Estimates, from a fitted model

Columns: ML-estimated formation enthalpy [eV/atom]; ML-estimated atomic volume [Å³]; ML-estimated bulk modulus B [GPa]; ML-estimated highest optical phonon frequency [cm⁻¹]
CeO3 -2.86 13.18 128 773
H4B2O3 -1.30 9.72 12.6 3085
CBr 0.10 21.3 12.1 1342
YbIO (space group R-3m) -2.76 23.2 41.6 443
Ba(OH)2·H2O -1.64 10.61 33.0 3646
SrNi2 -0.09 17.09 83 234
Mg10Ga7W6 -0.07 17.44 97 344
Mg2NH (space group R-3m) -0.68 11.31 80 1045
Rb2HfBr6 -1.93 33.9 13.5 221
CsRe3S4Co2 -0.55 19.66 61 447
La4Sn3 -0.86 33.2 51 153
BaH8TeO8 -1.36 10.30 30.5 2975
zinc titanium nitride (space group Fm-3m) -1.01 10.58 187 669
Y3TmRh2O9 -2.98 12.46 169 673
potassium hexabromotitanate -1.70 31.2 14.8 270
Fe3Al2(GeO4)3 -2.23 10.03 177 871
MgSe2 -0.99 22.3 58 291
TbBrO -3.27 20.0 47.8 493
Ag7SbSe6 -0.17 22.9 43.0 216
Al2CuSn -0.08 18.25 79 302
Hg2C6 0.50 15.74 44.0 2095
Co0.21Fe2.79O4 -1.67 10.28 191 650
Mg(RbO)2 -1.97 19.26 45.1 505
Hf2O7Sm2 -3.84 13.51 175 768
H8SO8 -1.14 9.37 17.5 3377
Ag3SBr0.54I0.46 -0.23 22.7 44.2 290
LiBaN -0.57 20.0 42.6 621
BiS0.15Se0.85I -0.36 31.7 23.3 235
NbIn15Br25 -0.87 32.7 14.3 217
CaCoF4 -3.24 12.86 80 501
KAg2PO4 (space group P21) -1.70 14.53 65 992
copper(II) iodide -0.23 32.1 17.6 184